Properties predicted by machine learning for real and hypothetical materials:

crystal	symmetry	method	stiffness coefficient c11 [GPa]
MnRh5	No. 65	ML-r2SCAN	374
LaN3Np	No. 62	ML-r2SCAN	242
NO3Ti4	No. 221	ML-r2SCAN	471
Mo8SiTa2	No. 12	ML-r2SCAN	417
B4O11Sc2Sr2	No. 2	ML-r2SCAN	210
B2Ba2CaTe6	No. 12	ML-r2SCAN	51
CuHfZn2	No. 63	ML-r2SCAN	206
Si8Ga	I4/mmm	ML-r2SCAN	161
NaS4YZr	No. 4	ML-r2SCAN+rVV10 and r2SCAN	104
Co3SnZn2	No. 12	ML-r2SCAN	246
LaMgYZn	No. 99	ML-r2SCAN	58
AsGeS2Sc4	No. 10	ML-r2SCAN+rVV10	173
Cu2Sc	No. 12	ML-r2SCAN	163
Au2La6NS	No. 14	ML-r2SCAN+rVV10	93
AuIr6W	No. 123	ML-r2SCAN	533
PrSc2TaNb2Si6	Cm	ML-r2SCAN	261
Pb4VY2	No. 38	ML-r2SCAN	106
AgLiNpO3	No. 2	ML-r2SCAN	141
Cu6MnPd	No. 123	ML-r2SCAN	207
PPt4	No. 166	ML-r2SCAN	347
GaHO3Sr	No. 14	ML-r2SCAN	120
GaMnY2	No. 123	ML-r2SCAN	97
CMn3Si	No. 63	ML-r2SCAN	277
Fe2O6RuY	No. 146	ML-r2SCAN+U	305
Sc6Rh2Au	Immm	ML-r2SCAN	130
Bi3GeTaO9	P21	ML-r2SCAN	164
Sr11CaSi4Se10	P21/m	ML-r2SCAN+rVV10	80
ordered Mg0.2Hg0.8Te	No. 119	ML-r2SCAN+rVV10	61
Pt2CoSb	I4/mmm	ML-r2SCAN	248
Ag2BiS4Sc	No. 10	ML-r2SCAN	111
Cr4CuMgS8	No. 216	ML-r2SCAN	126
In3LiP6Rb2	No. 69	ML-r2SCAN+rVV10	66